Learned estimates of DFT results for possibly hypothetical materials

| crystal | symmetry | system | method | remark | result |
|---|---|---|---|---|---|
| Bi2TeSe2 | R-3m | neutral Te vacancy, Te-rich | ML-r²SCAN+rVV10 | - | formation energy 2.1 eV |
| a-HfO2–Y3In interface | - | - | ML-r²SCAN | a learned potential made the glass | unrelaxed work of separation 3.6 J/m² |